Estimates from a network trained on simulations for known or invented materials:

Calculations on Rb2Nd4Tl3Ag2AsS12 (P21/c) (at 300 K) with ML-r2SCAN+rVV10 yield a lattice thermal conductivity κl in the absence of isotopic disorder of 0.48 W/m·K.
With ML-r2SCAN meta-GGA, we obtain for amorphous Co80W14Mo6 (remark: a learned potential made the glass) a per-atom formation energy of 0.23 eV/atom.